Approximate values from a learned model for possibly hypothetical materials (not calculations):

With ML-r2SCAN meta-GGA, we obtain for a Ti3O(11-23) slab (No. 149) a directionally averaged tensile surface stress of 1.6 N/m.
With ML-GW (G0W0 from r2SCAN), we obtain for Sb2TeSe2 (No. 166) an estimated minimum direct band gap with spin-orbit coupling of 0.6 eV.
With ML-r2SCAN+rVV10, we obtain for 6H SiC(0001)B on top of SrMg2As2(0001), lattice match 2 an interface dipole of 1.8 eV.
With ML-r2SCAN+rVV10, we obtain for the Sb(0001)/calcite-type CaCO3(10−14) interface (remark: this method failed a lab check) an adhesion energy Wad (capped at twice the metal's surface energy) of 0.27 J m-2.
Calculations on NiAl2O5 (No. 58) with ML-r2SCAN+U and PBEsol+U yield a linear birefringence of 0.53.
With ML-r2SCAN meta-GGA, we obtain for PdCu5P3 (P-1) a density of 7.0 g/cc.
With ML-r2SCAN meta-GGA, we obtain for RhIrAl4 (No. 12) a Debye temperature (ΘD) of 503 K.
With ML-r2SCAN meta-GGA, we obtain for RbClO3 (No. 160) an arithmetic mean of the phonon frequencies of 358 1/cm.
Calculations on ClYF6 (No. 148) (at 300 K) with ML-r2SCAN meta-GGA yield a heat-capacity-weighted anharmonic linewidth (% of frequency) of 7.3.
With ML-r2SCAN meta-GGA, we obtain for Mg2SeS (R-3m) a F_vib(200 K) of 19 meV/atom.
Calculations on K7Mg4Sc2Sb6As (No. 61) with ML-r2SCAN+rVV10 yield a mdh* of 2.4 m_e.
Calculations on ZrSr2Rh6 (No. 191) with ML-r2SCAN meta-GGA yield a maximum plasma frequency of 4.4 eV.
Calculations on Li3Be5Ag2N5 (No. 33) with ML-r2SCAN+SOC yield a band gap Eg including spin-orbit coupling (r2SCAN) of 1.6 eV.
With ML-r2SCAN meta-GGA, we obtain for Sc3AuO6 (P-1) an electron polaron binding energy Ep of 245 meV.
With ML-r2SCAN+rVV10, we obtain for Ag4LaZr5O15 (C2/m) an elastic modulus of 196 GPa.
With ML-r2SCAN shifted to the HSE06 gap, we obtain for FeNb5O14 (P-1) a direct-transition absorption onset at α = 10 × 10⁴ cm⁻¹ of 4.2 eV.